Estimated by a model fitted to DFT

When orthorhombic SrSn(001) deposited on monoclinic Ga₄GeO₈(001) is calculated with ML-predicted r2SCAN+rVV10 (remark: this method failed a lab check: work of separation), the work of separation is 1.33 J/m².

When α-Pt₂Si(101) deposited on TiSi₂(001) [Fddd] is calculated with ML-predicted r2SCAN+rVV10, the work of separation is 3.33 J/m².